A fitted model's guesses for known or invented materials:

| Formula | Symmetry | Case | Functional | Remark | Result |
|---|---|---|---|---|---|
| Ca3(PO4)2 | R-3m | Na on Ca's site | ML-DD-RSH-CAM | further charges may be stable | transition level above valence band (0/-1) 1.85 eV |
| C₁₂H₆N₄ | #15 | - | ML-r2SCAN+rVV10 | - | mean electron effective mass 3.6 m_e |
| ScPdGe (10-11) | #189 | - | ML-RPBE | - | adsorption energy of H by RPBE -0.40 eV |
| Si₂₀H₃₂Cl₉In₃As₄ | #1 | - | ML-r2SCAN+rVV10 | - | formation energy -0.28 eV/atom |
| non-crystalline In₁₇Si₇₅P₈ | - | - | ML-r2SCAN with HSE06's shift | a learned potential made the glass; this method failed a lab check | estimated Tauc gap 1.10 eV |
| non-crystalline Ge₄Se₄₂S₅₄ | - | - | ML-r2SCAN+rVV10 | a learned potential made the glass | density 3.04 g/cm³ |
| CaB₂S₄ | #14 | antisite sulfur on the boron sublattice | ML-r2SCAN with HSE06 band edges | further charges may be stable | transition level above valence band (0/-1) 1.39 eV |
| ScIn2Te3H3O15 | Pmc21 | - | ML-r2SCAN | - | mean electron effective mass 0.45 m_e |